| formula | symmetry | theory | result |
|---|---|---|---|
| orthorhombic Ag₄Sr₃Bi₄ | Immm | ML-r2SCAN+rVV10 | highest plasma frequency ω_p in any direction 3.11 eV |
| Ca4Al8Ga2Pb4O27 | Pbcn | ML-r2SCAN | electron m* (∥ c) 0.44 m₀ |